| Formula | Space group | Method | Remark | top zone-centre optical mode [cm-1] |
|---|---|---|---|---|
| Fr₂CuMnCl₆ | I4/mmm | ML-r2SCAN+U+rVV10 | without LO-TO splitting | 300 |
| GdRhSi | Pnma | ML-r²SCAN | without LO-TO splitting | 327 |
| C3H5N5O3Al | Cc | ML-r2SCAN+rVV10 | without LO-TO splitting | 3571 |
| CuAlTe₂ | P-4m2 | ML-r²SCAN | without LO-TO splitting | 336 |
| NaTlCaO3 | P21/m | ML-r2SCAN0 | without LO-TO splitting | 535 |
| TiSc₃C₄ | Pm-3m | ML-r²SCAN | without LO-TO splitting | 626 |
| Ba₂HfSe₂S₂ | I4/mmm | ML-r2SCAN+rVV10 | without LO-TO splitting | 342 |
| BaBi₂WO₇ | P4₁22 | ML-r²SCAN | without LO-TO splitting | 857 |
| TaVO₅ | P2₁/c | ML-r²SCAN | without LO-TO splitting | 1071 |
| In₂Ru₂O₇ | C2/m | ML-r2SCANh | without LO-TO splitting | 814 |
| Ti₃CeO₈ | P2/m | ML-r2SCANh | without LO-TO splitting | 790 |
| SnP₂O₇ | P2₁/c | ML-r²SCAN | without LO-TO splitting | 1275 |